Output of a DFT surrogate for real and hypothetical materials.

According to ML-DFT-r2SCAN, the Ge–I antisite pair in SrI₂Ge₂ in #139 (charge: 0) has a close anti-site pair energy of 1.63 eV.

According to ML-DFT-r2SCAN, the a-HfSiO₄/Tc₃Ni interface (remark: a learned potential made the glass) has an unrelaxed Wad of 1.36 J/m2.

According to ML-r²SCAN+rVV10, the (11-2) surface of Ti5Sb2O12 in C2/m has an IP of 4.70 eV.

At the ML-r²SCAN+rVV10 with HSE06 band edges level, P3121 AlPO4(10-10) on C2/c SnNb2O6(100) shows an Ev(AlPO₄) - Ev(SnNb₂O₆) of -5.66 eV.

At the ML-r²SCAN+rVV10 level, non-crystalline La–Nb–Al–Si–O (14.5 at.% La, 9.9 at.% Nb, 7.8 at.% Al, 3.2 at.% Si and 64.6 at.% O) (remark: a learned potential made the glass) shows a mass density (ρ) of 5.03 g/cm3.

According to ML-r²SCAN+rVV10, the (0001) facet of Sc₄PPdSe₂S₂ in #164 has a surface energy of 0.53 J/m2.

According to ML-r²SCAN+rVV10, I4/mcm FeSn2(110) on Fm-3m MgSe(100) (remark: this method failed a lab check) has a separation work of 0.50 J/m2.

According to ML-DFT-r2SCAN, Sr₂PN₃ in #63 has an effective mass of holes of 1.06 m0.

According to ML-r²SCAN+rVV10, the Ta–As antisite pair in Ta₂SbAsF₂₀ in #132 (charge: 0) has a close anti-site pair energy of 0.40 eV.

According to ML-r²SCAN+U, Zn₂CoF₆ in #146 has a bulk modulus K of 69 GPa.

According to ML-DFT-r2SCAN, TiMo₄NiGa₂ in #115 has a formation energy per atom of -0.22 eV atom⁻¹.

At the ML-DFT-r2SCAN level, a-YZrTi (atomic ratio Y:Zr:Ti = 53:26:21) (remark: a learned potential made the glass; the modulus is about 15% above a fully relaxed glass's) shows an E of 45.5 GPa.

According to ML-DFT-r2SCAN, Ra₂CoAlO₅ in #11 has a static dielectric constant of 15.8.

According to ML-DFT-r2SCAN, Rb₂CeSe₃ in #15 has an effective mass of holes of 3.00 m0.

According to ML-r²SCAN+rVV10, Fddd RuGa2(111) on P-3m1 BaMg2Bi2(10-11), fit 4 (remark: this method failed a lab check) has a separation work of 1.23 J/m2.

According to ML-DFT-r2SCAN, CuAl2 on Si(110) has an interfacial energy γ of 1.03 J/m2.

According to ML-r²SCAN+rVV10, HgMgTeS in R3m has a shear modulus G of 14.8 GPa.

At the ML-DFT-HSE06 level, AuScGeS₃ in #63 shows an estimated bandgap energy of 1.04 eV.

At the ML model of a dielectric-dependent hybrid + spin-orbit coupling level, a CaHfO₃/BaZr₀.₅Ti₀.₅O₃ heterostructure, strained to Y₀.₅Bi₀.₅Al₀.₅Lu₀.₅O₃ (001) (remark: this method failed a lab check) shows an Ev(CaHfO₃) - Ev(BaZr₀.₅Ti₀.₅O₃) of -0.21 eV.

At the ML-r²SCAN+rVV10 level, non-crystalline AsSbTeSe (atomic ratio As:Sb:Te:Se = 47:24:22:7) (remark: a learned potential made the glass) shows an energy of formation ΔEf of 0.08 eV atom⁻¹.

At the ML-DFT-r2SCAN level, the (100) facet of Ru₂AgGe₃ in #19 shows a work function of 4.63 eV.

At the ML-r²SCAN+rVV10 level, Ca4Rh2GaZn in P-6m2 shows a formation energy per atom of -0.42 eV atom⁻¹.

According to ML-DFT-r2SCAN, InAg3Sn4Ge4O20 in P2221 has a r2SCAN-BTE orientationally averaged lattice thermal conductivity at 300 K in the isotopically pure limit of 1.72 W/(m·K).

At the ML-DD-RSH-CAM level, a Mg atom occupying an In lattice site in chalcopyrite CuInTe₂ (remark: further charges may be stable) shows an acceptor ionization energy (0/-) of 0.03 eV.

According to ML-r²SCAN+rVV10, Ti₃SiC₂(0001) [P6₃/mmc] on top of MoS₂(0001) [R3m] (remark: this method failed a lab check) has a separation work of 2.55 J/m2.

According to an ML model of a learned potential, non-crystalline GaGeSe (atomic ratio Ga:Ge:Se = 7:34:59) has a mass density (ρ) of 4.49 g/cm3.

According to ML-DFT-r2SCAN, NaMg₂Cu₂Si₂AgTe₈ in #161 has an effective mass of holes of 0.83 m0.

At the ML-r²SCAN+U level, a neutral O vacancy in Ni4GeO6 in P-1 (O-rich) shows an energy of formation of 4.35 eV.

At the ML-DFT-r2SCAN level, the (0001) surface of V11W2 in P3m1 shows a work function of 3.86 eV.

At the ML-DFT-r2SCAN level, Pt3In on F-terminated diamond(111) shows an interfacial energy γ of -4.24 J/m2.

According to ML-r²SCAN with HSE06's shift, amorphous Si71Al25Zn4 oxide (remark: a learned potential made the glass; this method failed a lab check) has an estimated Eg (Tauc) of 6.24 eV.

According to ML-r²SCAN+rVV10 with HSE06 band edges, a Pd(111) contact to single-layer ZrS₃ (remark: this method failed a lab check) has an electron injection barrier of 0.43 eV.